Machine-learning estimates, not calculations

According to estimated r2SCAN+rVV10, Al(111) deposited on SiO2(001) [I-42d] (remark: this method failed a lab check: work of separation) has a work of separation of 1.8 J/m2. At the estimated r2SCAN+rVV10 level, Co2FeGa(111) deposited on Pt3Te4(0001) shows a work of separation of 2.3 J/m2. According to estimated r2SCAN+rVV10, I41md NbAs(001) on I-42d CuAlTe2(001) (remark: this method failed a lab check: work of separation) has a work of separation of 2.5 J/m2. At the estimated r2SCAN+rVV10 level, Hf2S(0001) deposited on TiRu(111) shows a work of separation of 4.8 J/m2. According to estimated r2SCAN+rVV10, Os(10-11) deposited on W5Si3(100) has a work of separation of 4 J/m2. At the estimated r2SCAN+rVV10 level, Nb3Au(111) deposited on PdGe(111) shows a work of separation of 3.5 J/m2. At the estimated r2SCAN+rVV10 level, NdHg(110) deposited on RuAl(110) shows a work of separation of 2.9 J/m2. According to estimated r2SCAN+rVV10, Im-3m Li(111) on P4/nmm LaOBr(001) (remark: this method failed a lab check: work of separation) has a work of separation of 0.4 J/m2. At the estimated r2SCAN+rVV10 level, Fm-3m LiH(100) on I41/amd BaCu2O2(001) shows a work of separation of 0.9 J/m2. At the estimated r2SCAN+rVV10 level, Mg(0001) on HfO2(210) (polar orthorhombic hafnia structure) (remark: this method failed a lab check: a work of adhesion's change between two substrates) shows a work of separation of 1.2 J/m2. According to estimated r2SCAN+rVV10, TbZn(110) deposited on K2Te(111) (remark: this method failed a lab check: work of separation) has a work of separation of 0.6 J/m2. At the estimated r2SCAN+rVV10 level, HgPo(100) deposited on Ag2BaS2(0001) (remark: this method failed a lab check: work of separation) shows a work of separation of 0.7 J/m2. According to estimated r2SCAN+rVV10, Au(111) deposited on FePt(101) has a work of separation of 2.9 J/m2. According to estimated r2SCAN+rVV10, Pm-3m FeCo(110) on P63/mcm Hf5Ge3(10-11) has a work of separation of 3.9 J/m2. At the estimated r2SCAN+rVV10 level, P4/mmm TiAl(110) on C2/m CoGe(001) shows a work of separation of 4.3 J/m2. At the estimated r2SCAN+rVV10 level, Pm-3n Cr3Si(100) on Pm-3m YMg(111) shows a work of separation of 2.9 J/m2. At the estimated r2SCAN+rVV10 level, Cr(110) on Bi2O3(−101) (bismite structure) (remark: this method failed a lab check: a work of adhesion's change between two substrates) shows a work of separation of 2.1 J/m2. At the estimated r2SCAN+rVV10 level, Si2CN4(100) deposited on Sr4P2O(001) shows a work of separation of 1.2 J/m2. At the estimated r2SCAN+rVV10 level, Bi2Ir2O7(100) deposited on FeSi(110) (remark: this method failed a lab check: work of separation) shows a work of separation of 2.4 J/m2. According to estimated r2SCAN+rVV10, Hf2Ge(112) deposited on TiO2(101) [I41/amd] (remark: this method failed a lab check: work of separation) has a work of separation of 2.2 J/m2. At the estimated r2SCAN+rVV10 level, trigonal Pr2O3(0001) deposited on KDyS2(0001) shows a work of separation of 0.4 J/m2. At the estimated r2SCAN+rVV10 level, Ti3Al(20-21) deposited on Cd(0001) shows a work of separation of 2.4 J/m2. At the estimated r2SCAN+rVV10 level, RuSe2(100) deposited on hexagonal MoTe2(0001) shows a work of separation of 0.4 J/m2. According to estimated r2SCAN+rVV10, Ta(110) on PbO(001) (litharge structure) (remark: this method failed a lab check: a work of adhesion's change between two substrates) has a work of separation of 0.8 J/m2. At the estimated r2SCAN+rVV10 level, I4/mmm Bi2O2Te(103) on I-42d AgAlS2(101) shows a work of separation of 0.8 J/m2. According to estimated r2SCAN+rVV10, tetragonal GeO2(110) deposited on Mg2Ge(110) has a work of separation of 2 J/m2. At the estimated r2SCAN+rVV10 level, Fm-3m PbS(110) on F-43m CdSe(100) shows a work of separation of 0.6 J/m2. According to estimated r2SCAN+rVV10, Y2C(10-14) deposited on TiRu(110) has a work of separation of 2.7 J/m2. According to estimated r2SCAN+rVV10, Ti(0001) on an YVO4(110) (zircon type) substrate (remark: this method failed a lab check: a work of adhesion's change between two substrates) has a work of separation of 2.4 J/m2. According to estimated r2SCAN+rVV10, Fm-3m SrF2(110) on R3c BiFeO3(11-20) has a work of separation of 1 J/m2. According to estimated r2SCAN+rVV10, FeRh(110) deposited on CuAlTe2(001) (remark: this method failed a lab check: work of separation) has a work of separation of 1.6 J/m2. According to estimated r2SCAN+rVV10, VN(100) deposited on Gd2BiO2(103) has a work of separation of 1.5 J/m2.